Estimates, from a fitted model

Columns: ML-estimated melting temperature T_m [K]; ML-estimated compression modulus [GPa]; ML-estimated modulus of elasticity [gigapascals]; ML-estimated atomic volume [Å³]
NaAs = 859 26 33.7 24
CsSrI3 = 899 13 15.5 48
LaPb = 1650 52 66 32
CrFe2 = 1636 190 263 11.6
BCl5 = 210 6.6 9.6 26
EuNi2Al9 (P6/mmm) = 1398 90 135 17.4
Ag2SnHgS4 (No. 31) = 1090 50 39.2 24
RbBa2Zn2F9 = 1108 49 60 15.7
Rb5Ca3SnI9Br6 = 809 12 15.8 40
PF = 348 11 17.6 17.8
NaInGa2O5 = 1737 130 137 12.0
NiPb2 = 797 71 67 21
YbPdC2 = 1614 120 123 13.8
Na4Ti3CO10 = 1145 71 89 12.3
K3EuBr6 = 905 15 17.9 37
TeCl5 = 317 9 12.2 31
GdF3O12 = 435 18 23.6 14.9
Ba2BrN = 1394 41 50 29
NaMn2Se6 = 976 37 44.2 24
Sc0.5Zr0.37F3.63 = 1072 57 93 13.7
CeTl3Br6 = 775 18 21.3 35
CeIn = 1500 52 61 30
K3InFe3F12 = 1097 58 59 14.8
CuGe0.9Al0.1Se2 = 960 53 58 22
CuAsP2Se6 = 699 28 33.0 24
Eu2Sc2Te5 = 1573 41 59 31
Cs4Rb2ZnCd2Br12 = 795 12 16.4 38
PPd = 1154 140 134 15.5
NaC6I4O2 = 618 11 14.1 24
SrAs = 1628 46 61 31
RbMgI3 (No. 63) = 737 15 17.9 39
LiMn = 903 37 45.5 16.1